Estimated by a model fitted to DFT

ML-predicted r2SCAN gives the 0 state of Si atom at an interstitial site in ZrO2 (space group P42/nmc) (tetragonal) a rate-limiting migration barrier of 1.39 eV.

surrogate HSE06 predicts that diffusing Ni interstitials, q = +3 in monoclinic HfO2 has a migration barrier of 3.63 eV.

ML-r2SCAN predicts that Zn substituting Cu and migrating via a Cu vacancy in Cu (fcc) has an activation energy for migration of 0.82 eV.

ML-predicted HSE06 gives As_int(+3) in C (space group Fd-3m) (diamond-cubic) a migration barrier of 4 eV.

ML-r2SCAN gives Fe migration by the interstitial mechanism in ZnTe (space group F-43m) (zinc-blende, charge +2) a migration enthalpy of 0.59 eV.

ML-estimated HSE06 predicts that Si substituting O and migrating via a O vacancy [0] in SnO2 (space group P42/mnm) (rutile) has an energy barrier for diffusion (excluding formation) of 2.67 eV.

ML-r2SCAN predicts that Al(i) in the -1 charge state in GeO2 (space group P3121) (α-quartz) has a hopping barrier for long-range diffusion of 1.9 eV.

ML-r2SCAN predicts that As substituting O and migrating via a O vacancy in charge state +1 in rutile TiO2 has a migration barrier of 1.85 eV.

ML-HSE06 predicts that interstitial Fe diffusion in YOF (space group R-3m) (rhombohedral, charge +2) has a kinetic barrier to long-range diffusion of 2.25 eV.

ML-estimated r2SCAN predicts that mobile interstitial Si [+4] in rhombohedral LaAlO3 has a migration energy of 2.09 eV.

surrogate r2SCAN predicts that Ta migration by the interstitial mechanism in SnO (space group P4/nmm) (tetragonal, charge +2) has a migration barrier of 1.13 eV.

ML-predicted r2SCAN gives Ge_int in the 0 charge state in GaSb (zinc-blende) a rate-limiting migration barrier of 0.52 eV.

ML-estimated r2SCAN predicts that Ca_Si with a neighbouring V_Si in orthorhombic NiSi has an energy barrier for diffusion (excluding formation) of 2.08 eV.

ML-estimated r2SCAN gives W hopping via vacancies in In2O3 (space group Ia-3) (bixbyite, on In's site, paired with a vacancy of In, charge -3) a diffusion barrier of 2.78 eV.

ML-predicted r2SCAN predicts that aluminum migration by the interstitial mechanism in Si (space group Fd-3m) (diamond-cubic, charge +3) has a hopping barrier for long-range diffusion of 1.24 eV.

estimated r2SCAN predicts that interstitial Lu atoms in charge state +1 in hexagonal La2O3 has a migration barrier of 1.14 eV.

ML-predicted r2SCAN predicts that Br on interstitial sites in the +3 charge state in Ga2O3 (space group C2/m) (β-phase) has a kinetic barrier to long-range diffusion of 0.88 eV.

ML-r2SCAN predicts that interstitial Au atoms in charge state -1 in fluorite CaF2 has a migration energy of 0.94 eV.

surrogate HSE06 predicts that diffusing La interstitials, q = +3 in SiGe (space group F-43m) (ordered zinc-blende) has a diffusion barrier of 1.5 eV.

surrogate r2SCAN gives N-site Li with an adjacent N vacancy in ZrN (space group Fm-3m) (rock-salt) a migration energy of 3.34 eV.

estimated DFT-r2SCAN predicts that vanadium migration by the interstitial mechanism in GaAs (space group F-43m) (zinc-blende, charge 0) has a migration barrier of 1.06 eV.

ML-HSE06 gives Zr on the Si site paired with a Si vacancy, q = +2 in SiC (4H) an energy barrier for diffusion (excluding formation) of 5.8 eV.

surrogate r2SCAN gives W_int [0] in ZnSe (zinc-blende) an activation energy for migration of 1.1 eV.

estimated r2SCAN predicts that S on F moving with a neighbouring V_F in the 0 charge state in orthorhombic YF3 has a diffusion barrier of 1.16 eV.

ML-estimated HSE06 gives interstitial Co, q = +1 in Cu2O (space group Pn-3m) (cuprite) an activation energy for migration of 0.64 eV.

ML-estimated r2SCAN predicts that F_O–V_O pair carrying total charge +1 in tetragonal SrTiO3 has a migration enthalpy of 1.59 eV.

ML-estimated HSE06 gives Cu_Al–V_Al pair in charge state -5 in AlAs (space group F-43m) (zinc-blende) a migration barrier of 1.78 eV.

estimated r2SCAN gives interstitial Te diffusion in SiO2 (space group P3221) (α-quartz, charge 0) an energy barrier for diffusion (excluding formation) of 0.61 eV.

ML-predicted r2SCAN gives Cd_In with a neighbouring V_In with charge -4 in zinc-blende InP an activation energy for migration of 1.78 eV.

ML-estimated r2SCAN gives interstitial Mn atoms [+2] in bixbyite Sc2O3 a migration barrier of 1.07 eV.

ML-r2SCAN gives migration of interstitial strontium in InGaAs2 (space group P-4m2) (ordered zinc-blende, charge +2) a migration barrier of 1.22 eV.

ML-predicted HSE06 gives the interstitial Ge atom with charge +2 in Y3Al5O12 (space group Ia-3d) (garnet) a migration enthalpy of 0.98 eV.